{"compound": "zincblende aluminium antimonide", "system": "Ge replacing Al, in the growth environment that most promotes this defect", "method": "ML-r2SCAN+rVV10 with HSE06 band edges", "remark": "further charges may be stable", "midgap formation energy [eV]": 0.77}
{"compound": "monoclinic silicon(IV) oxide", "space_group": "Cc, no. 9", "system": "Tl replacing O", "method": "ML-DFT-HSE06", "remark": "further charges may be stable", "(0/-1) level relative to the valence band maximum [eV]": 5.59}
{"compound": "AcSnGe4Mo", "space_group": "P-6m2", "method": "ML-DFT-r2SCAN", "ΔE_f [eV atom⁻¹]": -0.22}
{"compound": "NiF2", "space_group": "P42/mnm", "system": "F migration by the vacancy mechanism, charge: -1, path: the easiest", "method": "ML-HSE06 on a learned potential's paths", "migration barrier [eV]": 0.78}
{"compound": "monoclinic AgBiO5Se", "space_group": "C2/c, no. 15", "system": "(20-1)-oriented surface, from the bulk band edges", "method": "ML-DFT-HSE06", "valence band maximum below the vacuum level [eV]": 6.96}
{"compound": "Ba3NiCeO6", "space_group": "R-3c", "system": "(11-20) surface, from the bulk band edges", "method": "ML-DFT-HSE06", "valence band maximum below the vacuum level [eV]": 3.86}
{"compound": "Ca4Al3CrZnBO14", "space_group": "P1", "method": "ML-r2SCAN+U and HSE06", "low-frequency dielectric constant": 9.9}
{"compound": "SrNi4Bi12", "space_group": "Im-3", "method": "ML-DFT-r2SCAN", "rigidity modulus [GPa]": 22.1}
{"compound": "Y2Se3", "space_group": "Fddd", "system": "F on Se's site, in the growth that favours it most", "method": "ML-r2SCAN with HSE06 band edges", "remark": "further charges may be stable", "midgap formation energy [eV]": 0.38}
{"compound": "In0.125Al0.4375Ga0.4375N/Ga0.625In0.375N (substrate: GaN(0001))", "method": "ML-HSE06 + spin-orbit coupling", "remark": "this method failed a lab check", "barrier height for holes going from the first layer to the second layer [eV]": -0.53}
{"compound": "ArSe2", "space_group": "P21", "method": "ML-r2SCAN+rVV10", "m_h [m_0]": 1.46}
{"compound": "hexagonal ScZn6Zr", "space_group": "P-6m2, no. 187", "system": "(10-10)-oriented surface", "method": "ML-RPBE", "ΔE_O (RPBE) [eV]": -1.93}